Estimated by a model fitted to DFT

| crystal | theory | remark | work of separation [J/m²] |
|---|---|---|---|
| Ta2GaC(0001) (P63/mmc)/BN(100) (F-43m) | ML-estimated r2SCAN+rVV10 | this method failed a lab check: work of separation | 4.42 |